Machine-learning estimates, not calculations

ML-predicted r²SCAN+rVV10 predicts that Pa3̄ zinc diselenide (100) grown on Cmce phosphorus(010) has a work of separation of 0.29 J/m². ML-predicted r²SCAN+rVV10 predicts that I4/mmm TaNi₂(001) grown on R3̄m Bi₃Se₄(0001) has a work of separation of 2.26 J/m². ML-predicted r²SCAN+rVV10 gives P6₃/mmc magnesium(0001) grown on P4/mmm platinum manganese (101) a work of separation of 2.51 J/m². ML-predicted r²SCAN+rVV10 predicts that P42/mnm RuO2(110) on P63/mmc Ru(0001) has a work of separation of 2.66 J/m². ML-predicted r²SCAN+rVV10 predicts that I4/mcm Hf2Si(211) on Pm-3n V3Si(110) has a work of separation of 4.1 J/m². ML-predicted r²SCAN+rVV10 gives I4/mmm indium(110) grown on Fm3̄m titanium carbide (100) a work of separation of 1.61 J/m². ML-predicted r²SCAN+rVV10 gives Fm3̄m silver(100) grown on Fd3̄m silicon(100) (remark: this method failed a lab check: work of separation) a work of separation of 1.96 J/m². ML-predicted r²SCAN+rVV10 gives Fm-3m Co(110) on P21/m ZrSe3(001) (remark: this method failed a lab check: work of separation) a work of separation of 1.77 J/m². ML-predicted r²SCAN+rVV10 gives Pm3̄m TmMg(100) grown on P4/mmm CoPt(001) a work of separation of 4.48 J/m². ML-predicted r²SCAN+rVV10 predicts that C2/c Ta2O5(100) on Fm-3m Rb2Se(111) has a work of separation of 0.33 J/m². ML-predicted r²SCAN+rVV10 gives P6₃/mmc beryllium(101̄0) grown on I4/mmm Ca₄P₂O(001) (remark: this method failed a lab check: work of separation) a work of separation of 1.23 J/m². ML-predicted r²SCAN+rVV10 gives Imm2 copper germanium telluride (101) grown on R3̄m lithium cobalt oxide (0001) (remark: this method failed a lab check: work of separation) a work of separation of 0.52 J/m². ML-predicted r²SCAN+rVV10 predicts that R3̄c alumina(0001) grown on R3̄m thallium bismuth sulfide (0001) has a work of separation of 0.56 J/m². ML-predicted r²SCAN+rVV10 predicts that Pm-3m TbZn(111) on I4/mmm NbPd3(101) has a work of separation of 3.84 J/m². ML-predicted r²SCAN+rVV10 gives P6/mmm hafnium diboride (0001) grown on Pnma molybdenum digermanide (100) a work of separation of 4.17 J/m². ML-predicted r²SCAN+rVV10 gives P6₃/mmc thulium(101̄0) grown on P6/mmm magnesium diboride (101̄1) a work of separation of 2.87 J/m². ML-predicted r²SCAN+rVV10 predicts that P6₃/mmc magnesium(101̄0) grown on P6₃mc zinc sulfide (101̄0) (remark: this method failed a lab check: work of separation) has a work of separation of 0.87 J/m². ML-predicted r²SCAN+rVV10 predicts that Pm3̄m TiRe(100) grown on I4/mmm Sr₄As₂O(001) (remark: this method failed a lab check: work of separation) has a work of separation of 1.8 J/m². ML-predicted r²SCAN+rVV10 gives P6₃/mcm pentatitanium trisilicide (101̄0) grown on Fm3̄m palladium(111) a work of separation of 5.15 J/m². ML-predicted r²SCAN+rVV10 gives Fm3̄m lithium chloride (100) grown on P6̄m2 indium monoselenide (0001) a work of separation of 0.23 J/m². ML-predicted r²SCAN+rVV10 predicts that Pm3̄m NdZn(110) grown on F4̄3m silicon carbide (110) (remark: this method failed a lab check: work of separation) has a work of separation of 2.92 J/m². ML-predicted r²SCAN+rVV10 gives R3̄m KErS₂(0001) grown on I4̄2d copper indium diselenide (110) a work of separation of 0.28 J/m². ML-predicted r²SCAN+rVV10 gives P6₃/mmc thallium(0001) grown on R3̄m MgAl₂Se₄(0001) (remark: this method failed a lab check: work of separation) a work of separation of 0.34 J/m². ML-predicted r²SCAN+rVV10 predicts that Fm3̄m nickel(100) grown on Pnnm Pd₂B(101) has a work of separation of 4.04 J/m².